Note: every value here is a machine-learned estimate of the named method's result; none was calculated or measured. Some random noise has been added.

The entry for an interface between amorphous TiO2 and Ge(001) containing the Sb-on-Ge substitution (remark: an idealized interface; a learned potential made the glass) records the ML-estimated r2SCAN segregation energy per atom (most stable interface position minus a position inside the semiconductor) as about -0.3 eV.
According to ML-estimated HSE06, the pair binding energy (neutral charge states, negative if unbound) for a defect pair in InGaAs2 (P-4m2) with an extra Ag atom between lattice sites next to one P atom in place of a host Ga atom equals 0.5 eV.
Within the ML-estimated r2SCAN approximation, the work of separation (relaxed separated slabs minus the joined interface, per unit area, with the impurity on its preferred side) for the Ti(0001)/fluorite-type CaF2(111) interface after the addition of F at a dose of 9.0e14 cm^-2 (remark: not checked against measurements) takes the value about 1.0 J/m².
Checked the ML-estimated r2SCAN relaxed adhesion energy (work per area to split the interface, minimized over which surface keeps the impurity) for Cr(110) bonded to LiTaO3(10-10) (lithium niobate structure) with S at a dose of 8.5e14 cm^-2 in between (remark: not checked against measurements) and got 0.05 J/m².
If ML-estimated r2SCAN+rVV10 is used for the Rh(111)/Li2O(111) (antifluorite structure) interface with a sheet density of 3.7e14 Ti atoms per cm² (remark: this method failed a lab check: a work of adhesion's change between two substrates), the resulting relaxed adhesion energy (work per area to split the interface, minimized over which surface keeps the impurity) is about 1.9 J/m2.
The interstitial detachment energy (cost of moving the added interstitial far from the cluster, all species neutral) that ML-estimated HSE06 assigns to a single BeV defect in Ge after capturing a single Nb interstitial is 3.4 eV.
